Surrogate-model predictions

Crystal; Functional; Remark; Work of separation [J/m^2]
CsCl-type PrCd(110) covered by C40 TaGe₂(10-10); surrogate r2SCAN+rVV10; -; 2.52
tetragonal BaS₃(100) covered by AlB2-type YSi₂(11-20); surrogate r2SCAN+rVV10; this method failed a lab check: work of separation; 1.58
tetragonal Ba₂HfS₄(110) covered by TiO₂(110) [P4₂/mnm]; surrogate r2SCAN+rVV10; -; 0.97
L21 Co₂MnAl(100) covered by tetragonal TaO₂(100); surrogate r2SCAN+rVV10; -; 2.35
cubic SrO(100) covered by rhombohedral LaAlO₃(11-20); surrogate r2SCAN+rVV10; -; 0.85
orthorhombic Mo₂C(010) covered by CsCl-type LiTl(110); surrogate r2SCAN+rVV10; -; 2.4
Pm-3m VIr3(111) on Cmcm CaAg(010); surrogate r2SCAN+rVV10; -; 2.67
cubic Fe₃O₄(100) covered by hexagonal BaAg₅(10-10); surrogate r2SCAN+rVV10; -; 1.87